ML estimates for real and hypothetical materials (not first-principles results).

At the ML-r2SCAN level, ZnPtGa (P-62m) shows a shear modulus of 36.7 GPa. At the ML-r2SCAN+rVV10 level, Ac7ZnGa3ThN12 (C2, monoclinic) shows a shear modulus of 54 GPa. According to ML-r2SCAN+U, CrRuF6 (R-3, rhombohedral) has a shear modulus of 39.9 GPa. According to ML-r2SCAN, ordered ZnSn0.5Si0.5P2 (I-4, tetragonal) has a shear modulus of 51 GPa. According to ML-r2SCAN+U, La4Zr2TcO12 (Ama2) has a shear modulus of 69 GPa. According to ML-r2SCAN+rVV10, Mg2Nb10GaPd6 (Cmc2_1, orthorhombic) has a shear modulus of 53 GPa. At the ML-r2SCAN+rVV10 level, Rb2Cu2USe4 (C2/m, monoclinic) shows a shear modulus of 20.4 GPa. At the ML-r2SCAN level, V3Te4S2 (Pnnm) shows a shear modulus of 24.0 GPa.